Estimates, from a fitted model

Columns: ML-estimated volume per atom [Å³]; ML-estimated thermal conductivity λ [W/(m K)]
Re₂Ga₆Gd₄Ge₃O₂₅ is 12.46 1.9
Ba₀.₉₂Sr₀.₀₈Ta₂Bi₂O₉ (Cmc2₁, No. 36) is 14.04 1.2
NPt3 is 13.58 21
Ba₃KAs₃O₁₀F₄ is 15.93 1.4
Nb5B6 is 10.82 90
MoYO₄Br is 17.57 2.9
Cs2SiTe4 is 41.5 0.52
GaLiMg₂S₄ (I4̄2m, No. 121) is 21.3 6.0